Approximate values from a learned model for real and hypothetical materials

With ML-r2SCAN with hybrid band edges, we obtain for amorphous Al0.5Be0.5O0.91N0.23 on Si3Ge (remark: a learned potential made the glass; this method failed a lab check) a conduction band discontinuity (barrier for electrons) of 2.17 eV.
Calculations on amorphous Ga0.7Hf0.3O1.65 on InGaAs2 with ML-r2SCAN with hybrid band edges (remark: a learned potential made the glass; this method failed a lab check) yield a conduction band discontinuity (barrier for electrons) of 1.47 eV.
Calculations on InAs with an a-Hf₂Ta₂O₉ overlayer with ML-r2SCAN with hybrid band edges (remark: a learned potential made the glass; this method failed a lab check) yield a conduction band discontinuity (barrier for electrons) of 2.95 eV.
Calculations on Ge with an a-Mg₀.₆In₀.₄O₁.₀₃N₀.₁₁ overlayer with ML-r2SCAN with hybrid band edges (remark: a learned potential made the glass; this method failed a lab check) yield a conduction band discontinuity (barrier for electrons) of 0.20 eV.
With ML-r2SCAN with hybrid band edges, we obtain for GaN with an a-B₀.₇Si₀.₃O₁.₆₅ overlayer (remark: a learned potential made the glass; this method failed a lab check) a conduction band discontinuity (barrier for electrons) of 4.58 eV.
Calculations on 4H-SiC with an a-Dy₀.₈B₀.₂O₁.₅ overlayer with ML-r2SCAN with hybrid band edges (remark: a learned potential made the glass; this method failed a lab check; 4f levels left out) yield a conduction band discontinuity (barrier for electrons) of 0.37 eV.
Calculations on amorphous Nb0.7Sr0.3O2.05 on 4H-SiC with ML-r2SCAN with hybrid band edges (remark: a learned potential made the glass; this method failed a lab check) yield a conduction band discontinuity (barrier for electrons) of -0.23 eV.
With ML-r2SCAN with hybrid band edges, we obtain for 4H-SiC with an a-Zr₀.₈Dy₀.₂O₁.₉ overlayer (remark: a learned potential made the glass; this method failed a lab check; 4f levels left out) a conduction band discontinuity (barrier for electrons) of 0.29 eV.
With ML-r2SCAN with hybrid band edges, we obtain for ML WSe₂ with an a-Ti₀.₉Zn₀.₁O₁.₉ overlayer (remark: a learned potential made the glass; this method failed a lab check) a conduction band discontinuity (barrier for electrons) of -0.25 eV.
Calculations on ML MoTe₂ with an a-Sc₀.₉Si₀.₁O₁.₅₅ overlayer with ML-r2SCAN with hybrid band edges (remark: a learned potential made the glass; this method failed a lab check) yield a conduction band discontinuity (barrier for electrons) of 2.28 eV.
With ML-r2SCAN with hybrid band edges, we obtain for 4H-SiC with an a-Sr₀.₆La₀.₄O₁.₂ overlayer (remark: a learned potential made the glass; this method failed a lab check) a conduction band discontinuity (barrier for electrons) of -0.47 eV.
With ML-r2SCAN with hybrid band edges, we obtain for ML MoSe₂ with an a-Ti₀.₈Zn₀.₂O₁.₈ overlayer (remark: a learned potential made the glass; this method failed a lab check) a conduction band discontinuity (barrier for electrons) of 0.32 eV.
Calculations on 4H-SiC with an a-ZrO₁.₄₅N₀.₃₆ overlayer with ML-r2SCAN with hybrid band edges (remark: a learned potential made the glass; this method failed a lab check) yield a conduction band discontinuity (barrier for electrons) of -0.19 eV.
Calculations on GaN with an a-Nb₂Ti₂O₉ overlayer with ML-r2SCAN with hybrid band edges (remark: a learned potential made the glass; this method failed a lab check) yield a conduction band discontinuity (barrier for electrons) of 0.71 eV.
Calculations on amorphous Zr0.9Ba0.1O1.9 on Si with ML-r2SCAN with hybrid band edges (remark: a learned potential made the glass; this method failed a lab check) yield a conduction band discontinuity (barrier for electrons) of 1.27 eV.
Calculations on ML MoS₂ with an a-Si₀.₉Hf₀.₁O₂ overlayer with ML-r2SCAN with hybrid band edges (remark: a learned potential made the glass; this method failed a lab check) yield a conduction band discontinuity (barrier for electrons) of 3.13 eV.
With ML-r2SCAN with hybrid band edges, we obtain for Ge with an a-Y₀.₈Ti₀.₂O₁.₆ overlayer (remark: a learned potential made the glass; this method failed a lab check) a conduction band discontinuity (barrier for electrons) of 2.38 eV.
With ML-r2SCAN with hybrid band edges, we obtain for 4H-SiC with an a-Si₀.₇Ta₀.₃O₁.₃₅ overlayer (remark: a learned potential made the glass; this method failed a lab check) a conduction band discontinuity (barrier for electrons) of 1.59 eV.
Calculations on ML MoS₂ with an a-Hf₀.₈Zr₀.₂O₁.₇₁N₀.₁₉ overlayer with ML-r2SCAN with hybrid band edges (remark: a learned potential made the glass; this method failed a lab check) yield a conduction band discontinuity (barrier for electrons) of 2.07 eV.
Calculations on GaN with an a-Ga₀.₈Sm₀.₂O₁.₅ overlayer with ML-r2SCAN with hybrid band edges (remark: a learned potential made the glass; this method failed a lab check; 4f levels left out) yield a conduction band discontinuity (barrier for electrons) of 0.66 eV.
Calculations on GaN with an a-Si₀.₉Sr₀.₁O₁.₉ overlayer with ML-r2SCAN with hybrid band edges (remark: a learned potential made the glass; this method failed a lab check) yield a conduction band discontinuity (barrier for electrons) of 3.65 eV.
With ML-r2SCAN with hybrid band edges, we obtain for GaN with an a-Zn₀.₇Zr₀.₃O₁.₃ overlayer (remark: a learned potential made the glass; this method failed a lab check) a conduction band discontinuity (barrier for electrons) of 0.32 eV.
Calculations on amorphous La0.6Zr0.4O1.03N0.44 on Ge7Sn with ML-r2SCAN with hybrid band edges (remark: a learned potential made the glass; this method failed a lab check) yield a conduction band discontinuity (barrier for electrons) of 2.33 eV.
With ML-r2SCAN with hybrid band edges, we obtain for Si₃Ge with an a-Al₀.₈Ge₀.₂O₁.₆ overlayer (remark: a learned potential made the glass; this method failed a lab check) a conduction band discontinuity (barrier for electrons) of 1.42 eV.
With ML-r2SCAN with hybrid band edges, we obtain for GaN with an a-La₀.₉B₀.₁O₁.₅ overlayer (remark: a learned potential made the glass; this method failed a lab check) a conduction band discontinuity (barrier for electrons) of 1.85 eV.
With ML-r2SCAN with hybrid band edges, we obtain for 4H-SiC with an a-Ga₀.₆Sc₀.₄O₁.₅ overlayer (remark: a learned potential made the glass; this method failed a lab check) a conduction band discontinuity (barrier for electrons) of -0.19 eV.
With ML-r2SCAN with hybrid band edges, we obtain for 4H-SiC with an a-Hf₀.₈Nb₀.₂O₂.₁ overlayer (remark: a learned potential made the glass; this method failed a lab check) a conduction band discontinuity (barrier for electrons) of 0.31 eV.
With ML-r2SCAN with hybrid band edges, we obtain for GaN with an a-Sr₀.₆La₀.₄O₀.₈₇N₀.₂₂ overlayer (remark: a learned potential made the glass; this method failed a lab check) a conduction band discontinuity (barrier for electrons) of 0.38 eV.
Calculations on GaN with an a-Sc₀.₉Al₀.₁O₁.₅ overlayer with ML-r2SCAN with hybrid band edges (remark: a learned potential made the glass; this method failed a lab check) yield a conduction band discontinuity (barrier for electrons) of 1.81 eV.
Calculations on GaAs with an a-Al₀.₅Ge₀.₅O₁.₂₇N₀.₃₂ overlayer with ML-r2SCAN with hybrid band edges (remark: a learned potential made the glass; this method failed a lab check) yield a conduction band discontinuity (barrier for electrons) of 1.13 eV.
Calculations on amorphous Ba0.7Zr0.3O1.3 on monolayer MoSe2 with ML-r2SCAN with hybrid band edges (remark: a learned potential made the glass; this method failed a lab check) yield a conduction band discontinuity (barrier for electrons) of 3.03 eV.
Calculations on InSb with an a-Tm₀.₉Ta₀.₁O₁.₆ overlayer with ML-r2SCAN with hybrid band edges (remark: a learned potential made the glass; this method failed a lab check; 4f levels left out) yield a conduction band discontinuity (barrier for electrons) of 3.21 eV.